Values estimated by a neural network (not simulated directly).

monolayer PdSe2 on NbS2 was studied in ML-r2SCAN+rVV10 with HSE06 band edges (remark: this method failed a lab check), where its n-type barrier height equals 1.81 eV.
Within ML-HSE06+SOC, the Ga₀.₀₆₂₅In₀.₉₃₇₅As/Al₀.₂₅Ga₀.₇₅As₀.₃₁₂₅Sb₀.₆₈₇₅ interface, coherently strained to (001)-oriented In₀.₈₇₅Al₀.₁₂₅As (remark: this method failed a lab check) is found to have a conduction band offset of the second layer with respect to the first layer of 0.85 eV.
rhombohedral BaTiO₃(112̄0) with a trigonal PtS₂(0001) overlayer was studied in ML-r2SCAN+rVV10 with HSE06 band edges, where its valence band offset of the film with respect to the substrate equals 1.24 eV.
Cu₂FeS₃ (Cc) was studied in ML-HSE, where its predicted electronic band gap equals 0.14 eV.
BrO₂Sr₂Zn(0001) (R3̄m) was studied in ML-r²SCAN, where its ionization potential equals 5.46 eV.
Within ML-HSEsol, O₁₂Ti₃Y₄ (R3̄) is found to have a predicted electronic band gap of 4.65 eV.
Within ML-r²SCAN, GaGeNa (P6₃/mmc) is found to have a bulk modulus B0 of 39.1 GPa.
Sn2SiTe6 (C2/c) was studied in ML-r2SCAN+rVV10, where its predicted electronic band gap equals 0.66 eV.
Within ML-r²SCAN, the a-SiO₂/a-HfO₂ interface with Ba–Yb oxide interlayer (cation ratio 75:25) (remark: a learned potential made the glass; this method failed a lab check; the HfO2 is largely crystalline) is found to have a ΔVT of -1.164 V.
Within ML-r2SCAN with HSE06's shift, glassy germanium-phosphorus-tellurium (45 at.% Ge, 33 at.% P and 22 at.% Te) (remark: a learned potential made the glass; this method failed a lab check) is found to have a predicted Tauc gap energy ET of 0.33 eV.
Cl₁₁HK₂NaRb₆Sc (P2₁/c) was studied in ML-r2SCAN and r2SCAN+rVV10, where its low-frequency dielectric constant equals 5.78.
Within ML-r2SCAN+rVV10, Y(0001) on a bixbyite-type In₂O₃(110) substrate (remark: this method failed a lab check) is found to have a work of separation of 3.96 J m⁻².
InAs0.8125Sb0.1875/MgSe0.8125Te0.1875 on GaSb(001) was studied in ML-HSE06+SOC (remark: this method failed a lab check), where its conduction band offset of the second layer with respect to the first layer equals 1.34 eV.
Cu₂Ho₂O₁₀PtRa₃ (P31m) was studied in ML-r2SCAN and HSE06, where its low-frequency dielectric constant equals 15.6.
A neutral O-site vacancy in Al₄OSi₆Sr₁₀ (Immm) (in the oxygen-rich limit) was studied in ML-r²SCAN, where its formation enthalpy equals 5.92 eV.
Within an ML model of a dielectric-dependent hybrid+SOC, the β-AlGa₀.₇₅In₀.₂₅O₃/β-Al₀.₅In₀.₂₅Ga₁.₂₅O₃ interface, coherently strained to (010)-oriented β-Ga₂O₃ (remark: this method failed a lab check) is found to have a valence band offset of the first layer with respect to the second layer of -0.18 eV.
Within ML-r2SCAN+rVV10, PtSb₂Sn (Immm) is found to have an intraband plasma frequency of 4.53 eV.
A neutral Ca-site vacancy in Ca₃InO₆Sc (R3̄c) (in the calcium-rich limit) was studied in ML-r²SCAN, where its formation enthalpy equals 8.84 eV.
CoFMnO₄Pb (P2₁2₁2₁) was studied in ML-HSE, where its electronic dielectric constant equals 5.68.
Within an ML model of a dielectric-dependent hybrid+SOC, YInO3/NaSbO3 on SrTiO3(001) (remark: this method failed a lab check) is found to have a valence band offset of the first layer with respect to the second layer of 1.01 eV.
Within ML-HSE06+SOC, the Ga₀.₅₆₂₅In₀.₄₃₇₅As/MgS interface, coherently strained to (001)-oriented GaAs (remark: this method failed a lab check) is found to have a valence band offset of the first layer with respect to the second layer of 2.54 eV.
amorphous Ge42Zn39Mo15Ti4 oxide was studied in ML-r2SCAN+rVV10 (remark: a learned potential made the glass), where its material density equals 4.90 g/cm^3.
glassy Al-Mg-Si-Ca-O (cation ratio Al:Mg:Si:Ca = 63:24:8:5) was studied in ML-r2SCAN+rVV10 (remark: a learned potential made the glass), where its material density equals 2.99 g/cm^3.
Within ML-r2SCAN+U+rVV10, a (011) slab of potassium tetrafluorocuprate(II) (P2₁/c) is found to have an ionization potential of 5.26 eV.